# Machine-learning estimates for known or invented materials

Within ML-r2SCAN, Cs₂Hf₇O₁₅ [C2/m, #12] (temperature: 300) is found to have a mean lattice thermal conductivity with one isotope of each element at 300 K by the Boltzmann equation in r2SCAN of 4 W/(m K).